Estimates, from a fitted model

# ML-estimated fundamental band gap [eV]; ML-estimated elastic modulus [GPa]; ML-estimated characteristic Debye temperature [kelvin]; ML-estimated shear modulus [gigapascals]
K3ScTe3: 2.11 19.2 145 7.2
Al1.96In0.04Se3: 3.08 53 262 21
Sr2Cd(InO2)6: 3.40 154 390 60
NbLiSe2O7 (Cmcm): 3.78 79 362 33
Rb0.3Cs0.7LuS2: 3.81 72 241 29
Gd(GaS2)3: 2.80 67 285 26
K1.25Bi7.25Pb3.5Se12.75Te2.25: 0.33 49.6 168 20
K2AsPO6: 5.27 40.2 317 16
Ba2CoTaO6: 2.09 230 436 90
Zn3Ga4Cu2Bi6Se20: 1.10 51 198 20
Ti3Cl8: 1.78 29.9 221 12
K3Ta3(GaO6)2: 4.16 142 405 54
CrBi2Cl0.08I1.92O11: 2.55 54 233 21
Ba0.7Sr0.3Ce2ZnS5: 2.40 83 283 32
CuBiClO2: 1.67 69 245 27
AlP0.96Sb0.04: 2.24 119 511 47